These calculated values have been blurred a little, so none is exact

[approximate HSE06] m-HfO₂, oxygen vacancy neighboring zirconium substituting for hafnium (V_O–Zr_Hf): binding energy (positive if they attract) (Fermi level at the conduction band's bottom) = 0.22 eV
[approximate HSE06] 4H-SiC in P6₃mc, boron substituting for silicon neighboring boron substituting for carbon (B_Si–B_C): binding energy (positive if they attract) (B_C(0) + B_Si(-1) → B_C–B_Si(-1)) = 0.65 eV
[approximate HSE06] beta-Ga2O3 in C2/m, S on O's site next to a vacancy of Ga (remark: S_O–v_Ga(+5) may not be converged; S_O–v_Ga can rearrange into a lower defect; S_O(+4) may not be converged; the host may rearrange around S_O(+4); v_Ga(+1) can rearrange into a lower defect; the host may rearrange around v_Ga(+1); v_Ga can rearrange into a lower defect): binding energy (positive if they attract) (S_O(+4) + v_Ga(+1) → S_O–v_Ga(+5)) = 7.64 eV